## Sn2O2F2 in C2/m
an ML model of an optimally tuned hybrid with spin-orbit coupling results
estimated energy gap: 4.08 eV

## glassy Se0.32As0.26S0.26Ge0.16
ML-r²SCAN+rVV10 results
remark: a learned potential made the glass
energy of formation from the elements: -0.13 eV atom⁻¹

## BaNd2Sc2O7 in P42/mnm
ML-HSE06 results
remark: 4f levels left out
estimated energy gap: 5.37 eV

## Mg2Cu on AlSb(001)
ML-r²SCAN with HSE06 band edges results
remark: this method failed a lab check
electron Schottky barrier: 0.77 eV